1. Sc3SbO [C2/m]: ML-r2SCAN interband imaginary permittivity ε″ at 1 eV 21.9
2. Y8Mn3SbTe4 [R-3m]: ML-r2SCAN+rVV10 interband imaginary permittivity ε″ at 1 eV 15.3
3. W2NiC3 [R3m]: ML-r2SCAN interband imaginary permittivity ε″ at 1 eV 30.8
4. BCaCoNi₂ [No. 123]: ML-r2SCAN interband imaginary permittivity ε″ at 1 eV 41.1
5. Ti3Co4As4 [Pm]: ML-r2SCAN interband imaginary permittivity ε″ at 1 eV 30.7
6. Al₅Pd₁₀UZn [No. 14]: ML-r2SCAN interband imaginary permittivity ε″ at 1 eV 44.4
7. AuBi₃Sb₄ [No. 38]: ML-r2SCAN+rVV10 interband imaginary permittivity ε″ at 1 eV 72
8. Ba₅PPb₃ [No. 193]: ML-r2SCAN interband imaginary permittivity ε″ at 1 eV 8.4
9. Ir₂LaSi₃ [No. 63]: ML-r2SCAN interband imaginary permittivity ε″ at 1 eV 21.3
10. V5CrSi2 [P-4m2]: ML-r2SCAN interband imaginary permittivity ε″ at 1 eV 45.9
11. Mg3MnRh4 [Im-3m]: ML-r2SCAN interband imaginary permittivity ε″ at 1 eV 28.0
12. Bi₃GaMg₆ [No. 55]: ML-r2SCAN+rVV10 interband imaginary permittivity ε″ at 1 eV 21.5
13. CaCr₂P₂ [No. 139]: ML-r2SCAN interband imaginary permittivity ε″ at 1 eV 15.7
14. PdRhSi₂Sr [No. 119]: ML-r2SCAN interband imaginary permittivity ε″ at 1 eV 25.8
15. Sc2PtZn8 [P4/mmm]: ML-r2SCAN interband imaginary permittivity ε″ at 1 eV 39.2
16. Co₄InY [No. 74]: ML-r2SCAN interband imaginary permittivity ε″ at 1 eV 41.6